# Output of a DFT surrogate for materials that may not exist

ML-DFT-r2SCAN gives hexagonal FHfLaO3(10-10) [No. 190] (from the bulk band edges) an ionization potential of 5.91 eV.

ML-r²SCAN+rVV10 gives NbRh3(110) (Pm-3m) grown on MgSb2O6(001) (P4_2/mnm), lattice match 2 (remark: this method failed a lab check) a work of separation of 3.57 J/m².